Estimates from a network trained on simulations (not first-principles results)

Ti2SnO6 (P42/mnm) (at 300 K) was studied in ML-r²SCAN+U, where its upper cut-off frequency enclosing 90% of the integrated spectral thermal conductivity κ(ω) equals 260 cm-1.

Ta8Pb10S15O15 (#165) (at 300 K) was studied in ML-DFT-r2SCAN, where its upper cut-off frequency enclosing 90% of the integrated spectral thermal conductivity κ(ω) equals 173 cm-1.

Within ML-DFT-r2SCAN, BaScF5 (Immm) (at 300 K) is found to have an upper cut-off frequency enclosing 90% of the integrated spectral thermal conductivity κ(ω) of 354 cm-1.

Si16OS31 (#5) (at 300 K) was studied in ML-DFT-r2SCAN, where its upper cut-off frequency enclosing 90% of the integrated spectral thermal conductivity κ(ω) equals 141 cm-1.